Estimated by a model fitted to DFT

ML-HSE06 predicts that Mn on the Al site paired with Y on the Al site in wurtzite AlN has a binding energy (positive if they attract) (Mn_Al(-1) + Y_Al(0) → Mn_Al–Y_Al(-1)) of 0.06 eV.
ML-HSE06 predicts that Ca occupying one In site next to substitutional Hf on the In site in bixbyite In2O3 in Ia-3 (remark: shallow levels aren't counted) has a ε(+1/0) referenced to the valence band edge of 0.32 eV.
ML-estimated r2SCAN gives the In_Zr-V_Zr pair carrying total charge -5 in ZrO2 in P42/nmc (tetragonal) a long-range migration barrier of 2.7 eV.
ML-predicted HSE06 predicts that an interstitial Fe atom as a nearest neighbour of interstitial H in baddeleyite-type HfO2 (remark: shallow levels aren't counted) has a location of ε(-1/-2) above the valence band edge of 5.63 eV.
ML-r2SCAN gives the interstitial Zr atom in the +2 charge state in SiC in P63mc (4H) a diffusion barrier of 2.25 eV.
ML-predicted HSE06 gives Sb on Sn's site next to W on Sn's site in rutile SnO2 in P42/mnm a complex binding energy, Sb_Sn(+1) + W_Sn(0) → Sb_Sn–W_Sn(+1) of 0.04 eV.
ML-HSE06 predicts that Sc occupying one Ga site with C at an interstitial site as its nearest neighbour in wurtzite GaN has a binding energy associated with Sc_Ga(0) + C_i(-1) → Sc_Ga–C_i(-1) of 0.65 eV.
ML-estimated HSE06 predicts that As on O's site next to P on O's site in β-Ga2O3 in C2/m (remark: shallow levels aren't counted) has a distance of the +1/0 level below the conduction band of 1.77 eV.
ML-HSE06 gives interstitial Co beside F at a Se site in zinc-blende ZnSe in F-43m a binding energy for E_F pinned at mid-gap of -0.05 eV.
estimated HSE06 gives substitutional Si on the La site in the first coordination shell of substitutional Te on the O site in hexagonal La2O3 in P-3m1 (remark: shallow levels aren't counted) a ε(+1/-1) − E_V of 4.68 eV.
ML-predicted HSE06 gives Fe substituting for Si with the Cu_i defect as its nearest neighbour in α-quartz SiO2 a E_B (neutral) of 5.8 eV.
estimated HSE06 gives Be at a Si site beside B in place of one Ge atom in zinc-blende SiGe in F-43m (an ordered alloy) a binding energy (positive if they attract) (B_Ge(-1) + Be_Si(-2) → B_Ge–Be_Si(-3)) of -1.07 eV.
surrogate HSE06 gives substitutional Li on the Al site paired with C substituting for Al at nearest-neighbour distance in α-Al2O3 a binding energy (positive if they attract) (C_Al(-3) + Li_Al(-2) + 2 e⁻ → C_Al–Li_Al(-7)) of -1.24 eV.
ML-estimated r2SCAN gives diffusing Lu interstitials, q = +3 in GeO2 (rutile) a long-range migration barrier of 1.86 eV.
estimated r2SCAN predicts that Ni interstitial in the +2 charge state in silicon has a long-range migration barrier of 0.56 eV.